Surrogate-model predictions

In2O3, diffusing P interstitials carrying total charge -1, bixbyite by ML-HSE06 → migration energy 1.77 eV
TiO2 (I41/amd), Ba_Ti + V_Ti complex in charge state -6, anatase by ML-HSE06 → migration barrier 2.25 eV
BAs, B-site Cd with an adjacent B vacancy, q = -2, zinc-blende by surrogate r2SCAN → long-range migration barrier 3.6 eV
C54 TiSi2, substitutional F on the Si sublattice diffusing with a Si vacancy by estimated r2SCAN → migration energy 1.02 eV
Nb, Nb-site Sc with an adjacent Nb vacancy, bcc by estimated r2SCAN → migration barrier 1.03 eV
α-Al2O3, Mn interstitial in charge state 0 by ML-estimated r2SCAN → energy barrier for diffusion (excluding formation) 2.02 eV
InP (F-43m), C in interstitial configuration in the -2 charge state, zinc-blende by ML-predicted HSE06 → hopping barrier for long-range diffusion 1.33 eV
SiC (F-43m), vacancy-mediated Re diffusion, 3C, on C's site, paired with a vacancy of C, charge +1 by estimated r2SCAN → kinetic barrier to long-range diffusion 5.74 eV
ZrO2 (P42/nmc), +2 state of mobile interstitial Hf, tetragonal by ML-estimated HSE06 → energy barrier for diffusion (excluding formation) 2.14 eV
Ag (Fm-3m), interstitial F, fcc by surrogate r2SCAN → kinetic barrier to long-range diffusion 0.32 eV
SrTiO3 (I4/mcm), interstitial I diffusion, tetragonal, charge -1 by ML-r2SCAN → migration barrier 1.48 eV
InGaAs2 (P-4m2), migration of interstitial Mn, ordered zinc-blende, charge +1 by ML-estimated r2SCAN → activation energy for migration 0.4 eV
bixbyite Y2O3, As_O–V_O pair, q = -1 by ML-r2SCAN → long-range migration barrier 2.81 eV
α-quartz GeO2, vanadium diffusing interstitially, q = +1 by estimated HSE06 hybrid DFT → migration barrier 0.72 eV
GaP (F-43m), mobile interstitial Hf carrying total charge 0, zinc-blende by surrogate r2SCAN → hopping barrier for long-range diffusion 1.51 eV
Si (Fd-3m), Ni_Si bound to a nearest-neighbour Si vacancy [0], diamond-cubic by ML-estimated r2SCAN → energy barrier for diffusion (excluding formation) 1.2 eV
bixbyite Sc2O3, Br(i) with charge +1 by ML-predicted r2SCAN → kinetic barrier to long-range diffusion 1.53 eV
GaAs (F-43m), Co migration by the interstitial mechanism, zinc-blende, charge +3 by ML-estimated r2SCAN → hopping barrier for long-range diffusion 1.14 eV
WSe2 (P63/mmc), migration of interstitial arsenic, bulk 2H, charge -1 by surrogate r2SCAN → rate-limiting migration barrier 1.1 eV
YF3, +5 state of interstitial As, orthorhombic by estimated HSE06 → diffusion barrier 2.22 eV
ZnS (F-43m), Sr hopping via vacancies, zinc-blende, on Zn's site, paired with a vacancy of Zn, charge -2 by ML-r2SCAN → migration energy 1.83 eV
rock-salt TiC, vacancy-assisted H on Ti sites (with V_Ti) by ML-predicted r2SCAN → migration enthalpy 3.41 eV
Si2N2O (Cmc21), +2 state of the C_N-V_N pair, orthorhombic by surrogate r2SCAN → hopping barrier for long-range diffusion 3.99 eV
CdTe, N(Te) diffusing via V(Te), q = +1, zinc-blende by estimated r2SCAN → migration barrier 1.53 eV
GaSb, substitutional Sr on the Ga sublattice diffusing with a Ga vacancy in charge state -2, zinc-blende by ML-estimated r2SCAN → rate-limiting migration barrier 2.12 eV
LiTaO3 (R3c), mobile interstitial La in charge state +3, rhombohedral by ML-estimated r2SCAN → migration barrier 2.79 eV
bulk 2H-MoS2, interstitial Ta atom carrying total charge +3 by surrogate r2SCAN → migration barrier 1.55 eV
fluorite-type CoSi2, Sb_Si + V_Si complex by ML-predicted r2SCAN → migration barrier 2.07 eV
crystalline InGaZnO4, with Ga and Zn ordered in rows, interstitial Si atoms, q = 0 by ML-predicted r2SCAN → rate-limiting migration barrier 0.84 eV
wurtzite GaN, substitutional I on the N sublattice diffusing with a N vacancy carrying total charge -1 by surrogate r2SCAN → rate-limiting migration barrier 4.42 eV
C (Fd-3m), La_C–V_C pair carrying total charge -1, diamond-cubic by estimated r2SCAN → long-range migration barrier 9.4 eV
Ni (Fm-3m), S migration by the vacancy mechanism, fcc, on Ni's site, paired with a vacancy of Ni by ML-r2SCAN → long-range migration barrier 1.12 eV